Surrogate-model predictions

A complex of Lu in place of one Ga atom and an O atom at an interstitial site in zinc-blende GaP was studied in estimated HSE06, where its binding energy of the neutral pair equals 0.36 eV.
Ag substituting for Si with one F atom in an interstitial position as its nearest neighbour in silicon was studied in ML-HSE06, where its binding energy associated with Ag_Si(-1) + F_i(+1) → Ag_Si–F_i(0) equals 1.11 eV.
Within surrogate HSE06, aluminum replacing a zinc atom paired with arsenic at an indium site in InGaZnO4 in P2/m (an ordered alloy) is found to have an energy lowering upon pairing, Al_Zn(+1) + As_In(0) → Al_Zn–As_In(+1) of 0.08 eV.
A Lu_Hf substitution next to a Ni atom at an interstitial site in monoclinic HfO2 was studied in estimated HSE06, where its binding energy of the complex formed via Lu_Hf(-1) + Ni_i(-1) → Lu_Hf–Ni_i(-2) equals 0.04 eV.
Within ML-estimated HSE06, the first-neighbour pair formed by the Ni interstitial and the Si-on-Ga substitution in wurtzite GaN in P63mc is found to have a binding energy (attraction positive) for Si_Ga(+1) + Ni_i(0) → Si_Ga–Ni_i(+1) of 0.05 eV.
Si occupying one N site and Y occupying one Si site on neighbouring sites in β-Si3N4 was studied in ML-predicted HSE06, where its binding energy (positive if they attract) (Fermi level at the conduction band's bottom) equals -0.69 eV.
Within ML-predicted HSE06, a nearest-neighbor pair of strontium substituting for aluminum and silicon on the aluminum site in α-Al2O3 in R-3c is found to have a binding energy (attraction positive) for Si_Al(-3) + Sr_Al(-1) → Si_Al–Sr_Al(-4) of -0.21 eV.
A complex of Li substituting for Al and the Al vacancy in wurtzite AlN was studied in ML-HSE06, where its binding energy (positive if they attract) (Li_Al(-2) + v_Al(-2) → Li_Al–v_Al(-4)) equals -1.43 eV.
Within surrogate HSE06, In at a site normally held by Zr directly beside Sb occupying one Hf site in Hf0.5Zr0.5O2 in hafnia's polar orthorhombic form, with Hf and Zr in alternate (001) planes is found to have a reaction energy gain for In_Zr(0) + Sb_Hf(+1) → In_Zr–Sb_Hf(+1) of 0.1 eV.
B occupying one Si site next to Cu at an interstitial site in alpha-quartz SiO2 in P3221 was studied in surrogate HSE06, where its neutral complex dissociation energy equals 6.24 eV.
Within surrogate HSE06, an extra, interstitial chromium atom next to an extra, interstitial nitrogen atom in SiGe, ordered as zinc blende (the real alloy is random) is found to have an energy gain upon Cr_i(+1) + N_i(-1) → Cr_i–N_i(0) of 1.35 eV.
Within ML-estimated HSE06, the C_O-N_O complex in hafnon (HfSiO4) is found to have an energy gain upon C_O(+1) + N_O(-1) → C_O–N_O(0) of 2.16 eV.
Within estimated HSE06, the nearest-neighbour pair of an interstitial Be atom and C at a site normally held by O in quartz-type GeO2 is found to have a binding energy (positive if they attract) (C_O(0) + Be_i(0) → C_O–Be_i(0)) of 4.18 eV.
Within ML-predicted HSE06, As substituting for Si next to a Mn atom at an interstitial site in 4H-SiC is found to have a neutral complex dissociation energy of 0.59 eV.
A nearest-neighbor pair of a C atom at an interstitial site and a Sb_Ge substitution in diamond-cubic Ge in Fd-3m was studied in ML-predicted HSE06, where its binding energy (positive if they attract) (Sb_Ge(+1) + C_i(-1) → Sb_Ge–C_i(0)) equals 0.48 eV.
Within surrogate HSE06, the As_Mo-In_Mo complex in 2H-MoS2 in P63/mmc is found to have a binding energy with the Fermi level at the valence band's top of 0.58 eV.
Within estimated HSE06, the Se monovacancy in the first coordination shell of Ga on the Zn sublattice in zinc-blende ZnSe in F-43m is found to have a binding energy (Fermi level at the conduction band's bottom) of 1.36 eV.
Substitutional S on the O site paired with a single Al atom replacing La at nearest-neighbour distance in hexagonal La2O3 was studied in ML-HSE06, where its neutral binding energy equals 1.01 eV.
A single Mg atom replacing Sn and Sb at a site normally held by Sn side by side in romarchite (SnO) was studied in surrogate HSE06, where its binding energy (positive if they attract) (between neutral defects) equals 0.21 eV.